{"formula": "Ti5Ir6Zn", "sg": "Immm", "xc": "ML-r²SCAN", "interband ε_2 at 1.25 eV": 22.0}
{"formula": "barium gallate", "sg": "P21/m, No. 11", "case": "gallium vacancy defect", "xc": "ML-r²SCAN with HSE06 band edges", "remark": "further charges may be stable", "(0/+) level's depth below the conduction band minimum [eV]": 3.63}